Estimates, from a fitted model

compound | ML-estimated fundamental gap [eV]
Cs2Si3Se8Hg: 2.42
ErFe0.85Ba0.15O3: 2.15
Mg0.6Al2Cu0.4S4: 3.02
As0.3P0.7: 0.18
GaAs0.18Sb0.82: 0.64
Li1.19Cu0.81ZnSnS4: 1.99
Tl0.97In0.03Cr5O8: 2.23
Na3CrClO4: 3.01
SAs3: 1.38
Cu0.2822Na0.0149Ag0.736In1.011Te1.956: 0.95
Ti2Nd2S2O5: 1.92
ErFO4Y2: 5.88
In2B(AsO4)3: 4.25
Cs2VCuO4: 1.88
Rb3FeC6N6 (P2_1/c, No. 14): 4.32
CaTb2O4 (Pnma, No. 62): 5.17